Estimates, from a fitted model

For each compound: ML-estimated T_m [kelvins]; ML-estimated volume per atom V₀ [Å³]
C6Br6 = 574, 21
VAsH2 = 948, 10.3
orthorhombic LaRb2Cl5 (Pnma) = 932, 31
AgSnI3 = 557, 36
NiIn2 = 1048, 18.9
Ca2Fe2SiO7 (P-421m) = 1602, 12.3
CuP = 976, 15.1
Ca3MoO6 = 2280, 12.9
MnGd2O2 = 2140, 15.8
monoclinic germanium dichloride (P2_1/c) = 403, 26
YbAs3 = 1252, 21
orthorhombic NiAl4Ca (Pmma) = 1259, 17.7
Nd4P3 = 2109, 25
Ca3Y2S4 = 2029, 23
Tl2SnSb2S6 = 799, 26
LiK2Sb = 958, 34
BrO2 = 354, 16.9
Eu6Si2H6S3O14 = 1281, 12.4
Al17Ce2 = 1332, 18.8
Pr12SnNi7 (I4/mcm) = 970, 26
trigonal Si3Ni2 (P-3m1) = 1396, 12.8
IrCu = 1674, 13.1
Nd6S4IN3 = 1854, 23
SmHoV4 = 1414, 19.2
Rh2CoAs (I4/mmm) = 1430, 13.1
IrGd = 2007, 20
NaMoHF6 = 695, 13.9
ZnLi2SiS4 = 1265, 19.3
LiLaS2 = 1717, 22
Nd3K3As4S16 = 1007, 26
BiAsF8 = 508, 14.9
InSbO4 = 1873, 11.9